# Machine-learning estimates for real and hypothetical materials (not first-principles results)

| Crystal | Space group | Case | Functional | Remark | Result |
|---|---|---|---|---|---|
| amorphous SiO₂/HfO₂ with a mixed-oxide dipole layer (75% V, 25% Th) | - | - | ML-r2SCAN | a learned potential made the glass; this method failed a lab check; the HfO2 is largely crystalline | V_th shift -0.238 V |
| ZrCo4Pb | I-4m2 | - | ML-r2SCAN | - | B_0 125 GPa |
| AuSCl | #2 | - | ML-rev-vdW-DF2 | - | estimated band-gap energy 0.44 eV |
| MoTaO₄ | #65 | - | ML-r²SCAN+U | - | B_0 224 GPa |
| (0001) Zr₂CGe surface | #194 | - | an ML model of the study of adsorption in HSE06 (starting from r²SCAN's structures) | - | E_ad of O using HSE06 -3.24 eV |
| Sr₆ScBiB₆O₁₈ | #148 | point defect V_O | ML-DD-RSH-CAM | further charges may be stable | transition level ε(-/0) measured from the VBM 5.84 eV |
| CuPd(110) deposited on RuB₂(110) (ruthenium diboride structure) | - | - | ML-r²SCAN+rVV10 | this method failed a lab check | interfacial cleavage energy 3.77 J/m2 |
| NpCuTlS₃ | #63 | - | ML-HSE06 | - | estimated band-gap energy 1.76 eV |
| SnGa₂Nb | #11 | - | ML-r2SCAN | - | free-carrier plasma frequency 3.72 eV |
| YO6 | Pm-3m | (111) surface | an ML model of the study of adsorption in HSE06+D4 (starting from r²SCAN's structures) | - | HSE06+D4 adsorption energy of oxygen 2.68 eV |
| AsIrS | #12 | point defect V_S | ML-r²SCAN+rVV10 with HSE06 band edges | further charges may be stable | transition level ε(-/0) measured from the VBM 1.39 eV |
| (001) Bi₃TlS₂ surface | #12 | - | an ML model of the study of adsorption in HSE06+D4 (starting from r²SCAN+rVV10's structures) | - | HSE06-D4 adsorption energy of CO -0.12 eV |